Estimates, from a fitted model

Columns: ML-estimated energy gap [eV]; ML-estimated rigidity [GPa]; ML-estimated Vickers hardness [gigapascals]; ML-estimated room-temperature thermal conductivity [W/(m K)]
Mg1.97SiRu0.03 0.84 48.2 5.3 5.8
K5GeSb3 0.90 8.6 1.33 0.89
NaZnB3O6 4.33 26.1 5.9 3.11
Cs3Bi0.53Sb1.47Br9 2.42 7.3 0.57 0.264
EuTaO2N 1.43 117 12.5 4.42
C8Li22N2SeBi2I8 2.11 11.8 1.70 1.25
Mn0.1Cu1.9O (Pn-3m) 2.37 11.7 2.30 3.96
Zn0.98Cu1.92Si0.2125Ge0.18Sb0.6375Se4 1.29 23.3 2.36 1.31
Cu1.93Ag0.07SnS3 (Cc) 1.04 25.1 2.66 1.78
NiAg2MoO6 1.68 19.7 3.95 1.25
RuP3.92Ca0.08 0.51 105 12.2 13.5
Cd0.47Zn0.03In2.25Ag0.25Te4 0.77 13.9 1.47 0.86
Ce0.12Sm0.88O1.9 2.98 69 8.7 3.80
Sb2Fe3.9Mg0.1O9 2.06 63 7.4 5.2
Tl2Zn3Se4 1.97 17.2 1.01 0.82
Zn4CdSeO4 2.25 33.2 3.28 4.88
Ba2Ta4Bi2P4O25 3.46 51 6.3 1.70
RbPbBr2.78F0.22 2.60 7.6 0.431 0.284
KH2(BrO3)3 5.19 11.7 1.62 1.09
FeMg2AlO5 2.47 78 9.1 8.9
H6PtBr6O20 2.65 12.2 1.95 1.52
Pd0.9Pt0.1Se2 0.55 23.4 1.78 7.0
Zn2BiSbO6 (R-3) 2.78 53 6.2 2.01
PdSe2Cl 1.22 13.4 1.36 3.07
RbEuSiS4 1.77 13.8 2.08 1.32
Ba2As0.84Bi1.16Se5 1.11 20.1 1.28 0.473
Si3S2 1.37 27.2 4.79 12.9
Cs3Au2Br9 1.68 5.5 0.69 0.424
Sr3P2PbO9 4.43 40.8 4.13 1.35
K2Ge4Se5S4 2.33 10.3 1.26 1.21
CsTl0.03Au0.97Cl4 (C2/c) 2.25 4.80 0.67 0.67
Zn3As1.96Sb0.04 (Fm-3m) 0.91 27.3 2.64 2.34